Surrogate-model predictions

tetragonal SrTiO3, titanium-site niobium paired with titanium-site cadmium (NbTi–CdTi)
functional: estimated HSE06
binding energy for (Cd_Ti–Nb_Ti)^-1 formed from Cd_Ti^-2 + Nb_Ti^+1 (isolated defects minus complex): 0.05 eV

α-quartz SiO2 (space group P3_221, No. 154), copper in an interstitial position paired with an oxygen-site vacancy (Cu_i–V_O)
functional: ML-estimated HSE06
binding energy for neutral pair from neutral constituents (isolated defects minus complex): 1.78 eV

θ-Al2O3 (space group C2/m), Mg on Al's site next to S on O's site
functional: ML-predicted HSE06
binding energy for (Mg_Al–S_O)^+1 formed from Mg_Al^-1 + S_O^+2 (isolated defects minus complex): 1.52 eV

beta-Ga2O3 (space group C2/m, No. 12), gallium-site scandium paired with gallium-site molybdenum (ScGa–MoGa)
functional: estimated HSE06
binding energy for EF = Ev + Eg/2 (isolated defects minus complex): 0.04 eV

m-ZrO2, fluorine in an interstitial position paired with zirconium-site lithium (F_i–Li_Zr)
functional: surrogate HSE06
binding energy for (Li_Zr–F_i)^-2 formed from Li_Zr^-1 + F_i^-1 (isolated defects minus complex): 1.41 eV

rhombohedral LaAlO3, aluminum-site yttrium paired with oxygen-site sulfur (YAl–SO)
functional: ML-predicted HSE06
binding energy for neutral pair from neutral constituents (isolated defects minus complex): 0.15 eV

ordered Hf0.5Zr0.5O2 (space group Pc, No. 7), zirconium-site vacancy paired with zirconium-site yttrium (VZr–YZr), ordered arrangement of the alloy atoms
functional: ML-estimated HSE06
binding energy for (Y_Zr–V_Zr)^-5 formed from Y_Zr^-1 + V_Zr^-4 (isolated defects minus complex): -0.43 eV

2H-WSe2, fluorine in an interstitial position paired with a tungsten-site vacancy (F_i–V_W)
functional: estimated HSE06
binding energy for neutral pair from neutral constituents (isolated defects minus complex): 0.96 eV

4H-SiC, carbon-site beryllium paired with carbon-site boron (BeC–BC)
functional: ML-HSE06
binding energy for (B_C–Be_C)^0 formed from B_C^0 + Be_C^0 (isolated defects minus complex): 1.21 eV

InGaZnO4 (space group P2/m, No. 10), oxygen-site nitrogen paired with indium-site germanium (NO–GeIn), ordered arrangement of the alloy atoms
functional: ML-estimated HSE06
binding energy for (Ge_In–N_O)^+5 formed from Ge_In^+1 + N_O^+4 (isolated defects minus complex): -1.14 eV

β-Si3N4 (space group P6_3/m, No. 176), silicon-site yttrium paired with silicon-site titanium (YSi–TiSi)
functional: ML-HSE06
binding energy for (Ti_Si–Y_Si)^-1 formed from Ti_Si^0 + Y_Si^-1 (isolated defects minus complex): 0.14 eV

c-In2O3, indium-site beryllium paired with indium-site aluminum (BeIn–AlIn)
functional: ML-estimated HSE06
binding energy for neutral pair from neutral constituents (isolated defects minus complex): 0.15 eV

alpha-quartz GeO2 (space group P3121), interstitial Cr next to interstitial F
functional: estimated HSE06
binding energy for (Cr_i–F_i)^-1 formed from Cr_i^0 + F_i^-1 (isolated defects minus complex): 0.58 eV

wurtzite AlN (space group P6_3mc, No. 186), aluminum-site strontium paired with aluminum-site iron (SrAl–FeAl)
functional: ML-predicted HSE06
binding energy for neutral pair from neutral constituents (isolated defects minus complex): 0.5 eV

2H-MoS2 (space group P6_3/mmc, No. 194), molybdenum-site carbon paired with molybdenum-site aluminum (CMo–AlMo)
functional: ML-estimated HSE06
binding energy for (Al_Mo–C_Mo)^-1 formed from Al_Mo^-1 + C_Mo^0 (isolated defects minus complex): 0.66 eV

monoclinic HfO2 (space group P2_1/c, No. 14), cobalt in an interstitial position paired with hafnium-site strontium (Co_i–Sr_Hf)
functional: ML-HSE06
binding energy for (Sr_Hf–Co_i)^+3 formed from Sr_Hf^0 + Co_i^+3 (isolated defects minus complex): 0.46 eV